Every entry in this file is a machine-learned estimate of what the listed functional would return, not a calculated or measured result. Some random noise has been added.

We report the ML-estimated r²SCAN segregation energy per dopant atom for the Se_Ge substitutional defect where TaSi2 meets Ge (110) (remark: an idealized interface) as about -2.88 eV.
This section concerns a single Fe interstitial located at the Si (001)/CaAl2 (relaxed from COD 1010450) boundary (remark: an idealized interface), whose energy of segregation (dopant at the optimal interface site minus dopant in the semiconductor) in ML-estimated r²SCAN is about -1.9 eV.
Our ML-estimated r²SCAN estimate of the segregation energy per dopant atom for the W/Ge (001) heterointerface hosting one N atom in an interstitial position (remark: an idealized interface) is -2.51 eV.
For the Sc interstitial at the interface that SiGe (001) forms with ScB2 (remark: an idealized interface), the minimum segregation energy (interface minus semiconductor interior, at the most favourable site) at the ML-estimated r²SCAN level of theory is about -2.0 eV.
Note on interstitial Mo at the plane of contact between Gd (hcp) and SiGe (110) (remark: an idealized interface): segregation energy (dopant energy at the best interface site minus that inside the semiconductor) with ML-estimated r²SCAN is -2.9 eV.
Modelling an interstitial Ta atom placed at the NiGe-on-SiGe (001) interface (remark: an idealized interface) with ML-estimated r²SCAN, one finds that the segregation energy per dopant atom is about -2.28 eV.
For Mg on a host lattice site at the Si (001) face beneath a layer of Ga (remark: an idealized interface), we find the ML-estimated r²SCAN interfacial segregation energy (energy at the preferred interface site, taking the semiconductor interior as zero) to be -2.4 eV.
